Surrogate-model predictions

monoclinic Nb<sub>2</sub>Se (100) on an orthorhombic BaZnF<sub>4</sub> (010) substrate
functional: ML-predicted r²SCAN+rVV10
remark: this method failed a lab check: work of separation
interface separation energy: 0.51 J m-2

tetragonal Ta<sub>3</sub>B<sub>2</sub> (110) on an orthorhombic Zn<sub>2</sub>SnO<sub>4</sub> (100) [spinel (110)] substrate
functional: ML-predicted r²SCAN+rVV10
remark: this method failed a lab check: work of separation
interface separation energy: 3.48 J m-2

tetragonal W<sub>2</sub>B (001) on a zinc-blende ZnTe (100) substrate
functional: ML-predicted r²SCAN+rVV10
remark: this method failed a lab check: work of separation
interface separation energy: 2.22 J m-2

cubic LaSe (100) on an orthorhombic TiSi (110) substrate
functional: ML-predicted r²SCAN+rVV10
interface separation energy: 1.53 J m-2

monoclinic SrBi<sub>2</sub>O<sub>4</sub> (100) on a cubic Th<sub>3</sub>P<sub>4</sub> (110) substrate
functional: ML-predicted r²SCAN+rVV10
interface separation energy: 0.76 J m-2

Cu(111) on W2B(101) (CuAl2 structure)
functional: ML-predicted r²SCAN+rVV10
remark: this method has passed no lab check, and failed one on pairs that react
work of interfacial separation per unit area: 3.93 J m-2

Sc (0001) in contact with α-silicon nitride-structured Si<sub>3</sub>N<sub>4</sub> (10−10)
functional: ML-predicted r²SCAN+rVV10
remark: this method failed its lab check
work of interfacial separation per unit area: 3.6 J m-2

P2/c InTaO4(010) on P63/mmc K3Sb(0001)
functional: ML-predicted r²SCAN+rVV10
interface separation energy: 0.9 J m-2

TiAl (101) in contact with Ta-terminated TaB<sub>2</sub> (0001)
functional: ML-predicted r²SCAN+rVV10
remark: this method has passed no lab check, and failed one on pairs that react
work of interfacial separation per unit area: 4.6 J m-2

orthorhombic YGe (010) on a cubic ZnGa<sub>2</sub>O<sub>4</sub> (110) substrate
functional: ML-predicted r²SCAN+rVV10
remark: this method failed a lab check: work of separation
interface separation energy: 1.86 J m-2

B2 TiRe (100) on a tetragonal SrGa<sub>4</sub> (103) substrate
functional: ML-predicted r²SCAN+rVV10
interface separation energy: 3.29 J m-2

P4/mcc NbTe4(110) on R-3m Ba2PCl(10-14)
functional: ML-predicted r²SCAN+rVV10
remark: this method failed a lab check: work of separation
interface separation energy: 0.63 J m-2

Y(0001) on B-ended TiB2(0001) (aluminium diboride structure)
functional: ML-predicted r²SCAN+rVV10
remark: this method has passed no lab check, and failed one on pairs that react
work of interfacial separation per unit area: 5.16 J m-2

hexagonal Nb<sub>3</sub>Se<sub>4</sub> (10-10) on a rhombohedral KTbS<sub>2</sub> (0001) substrate
functional: ML-predicted r²SCAN+rVV10
remark: this method failed a lab check: work of separation
interface separation energy: 0.37 J m-2

orthorhombic Pd<sub>2</sub>B (010) on a monoclinic ZrO<sub>2</sub> (110) substrate
functional: ML-predicted r²SCAN+rVV10
remark: this method failed a lab check: work of separation
interface separation energy: 1.12 J m-2

hexagonal AuSn (10-11) on a cubic InSb (100) substrate
functional: ML-predicted r²SCAN+rVV10
remark: this method failed a lab check: work of separation
interface separation energy: 1.17 J m-2